Values estimated by a neural network (not calculations).

Task: estimate the ML-r2SCAN+rVV10 result for CrK2P2S7 (space group C2/m, no. 12).
Answer: shear modulus 9.9 GPa

Q: What does ML-r²SCAN give for SiOs3 (space group P6_3/mmc, no. 194)?
A: The shear modulus is 125 GPa.

Q: What does ML-r²SCAN give for ZnGe3Sb8O27 (space group Cc, no. 9) (temp. 300 K)?
A: The isotopically pure lattice thermal conductivity is 11.8 W/(m K).

Task: estimate the ML-r²SCAN result for a TaPd2/Ge (110) Schottky contact.
Answer: interface energy 0.42 J/m²

Q: What does ML-r2SCAN+rVV10 with HSE06 band edges give for the hexagonal Nb2GaC (0001)/tetragonal CuGaTe2 (110) contact (remark: this method failed a lab check)?
A: The electron barrier is 0.46 eV.

Q: What does ML-r²SCAN give for Rb2Se2O7 (space group C2/c, no. 15)?
A: The electronic permittivity is 2.44.

Q: What does ML-r2SCAN+rVV10 give for amorphous W62Zr38 oxide (remark: a learned potential made the glass)?
A: The Young's modulus is 52.5 GPa.

Q: What does ML-HSE give for Ag2VO6P (space group C2/m, no. 12)?
A: The predicted band gap is 3.26 eV.

Task: estimate the ML-r2SCAN with HSE06 band edges result for Se on As's site in Ga13BiAs12 (space group Pm) (in the growth that favours it most) (remark: further charges may be stable).
Answer: formation energy with Fermi level in mid gap 0.43 eV

Task: estimate the ML-r2SCAN+rVV10 with HSE06 band edges result for antisite Sr on the Se sublattice in ScAuSrSe3 (space group Cmcm, no. 63) (remark: further charges may be stable).
Answer: transition level above valence band (0/-1) 1.17 eV

Task: estimate the ML model of a dielectric-dependent hybrid + SOC result for LaGa0.75Sc0.25O3/KTa0.75Nb0.25O3 on Sr0.5Pb0.5Hf0.25Sn0.75O3(001) (remark: this method failed a lab check).
Answer: hole barrier from the first layer into the second -0.10 eV

Task: estimate the ML-r2SCAN+rVV10 with HSE06 band edges result for hexagonal MoTe2 (0001) covered by rhombohedral BaSiF6 (11-20), coincidence cell 2.
Answer: valence offset (film less substrate) -5.30 eV

Task: estimate the ML-r²SCAN result for the largely disordered Al3Pt/a-HfO2 interface, with 4.5 O/nm² at the interface (remark: a learned potential made the glass; this method failed a lab check).
Answer: effective work function 3.50 eV

Q: What does ML-r²SCAN give for Pt4Pd4CoSe8 (space group P3m1, no. 156)?
A: The shear modulus is 31.1 GPa.

Task: estimate the ML-r2SCAN+U result for CoB4O7 (space group Pmn2_1, no. 31).
Answer: formation energy -2.45 eV per atom

Task: estimate the ML-r²SCAN result for Au3Sn15Ce3Cs (space group R-3m, no. 166).
Answer: shear modulus 21.6 GPa